Machine-learning estimates, not calculations

Q: What does ML-estimated HSE06 give for Ca on Si's site next to interstitial Cl in orthorhombic Si2N2O (remark: shallow levels aren't counted)?
A: The +1/0 thermodynamic level below the CBM is 5.58 eV.